Formula & Space group & Case & Method & Remark & Acceptor level (0/-) above E$_v$ [eV] \\
\hline
Be$_4$Te$_3$Se & No. 115 & Sb replacing Te & ML-r²SCAN with HSE06 band edges & further charges may be stable & 0.67 \\
HfP$_2$S$_6$ & No. 43 & P vacancy & ML-r²SCAN+rVV10 with HSE06 band edges & further charges may be stable & 1.71 \\
Zn$_2$Si$_2$As$_3$P & No. 5 & Na replacing Zn & ML-r²SCAN with HSE06 band edges & further charges may be stable & 0.04 \\
K$_2$Mg$_5$Cu$_3$P$_5$ & No. 129 & P vacancy & ML-DD-RSH-CAM & further charges may be stable & 1.44 \\
AlZn2Si2AgS7 & P-1 & Fe on Al's site & ML-r²SCAN with HSE06 band edges & further charges may be stable & 1.35 \\
BaW$_2$O$_6$ & No. 12 & O vacancy & ML-HSE & further charges may be stable & 2.17 \\
Sr$_2$Sc$_2$S$_5$ & No. 46 & interstitial S & ML-HSE & further charges may be stable & 1.45 \\
RaAlSiH & No. 156 & N replacing Si & ML-r²SCAN with HSE06 band edges & further charges may be stable & 1.03 \\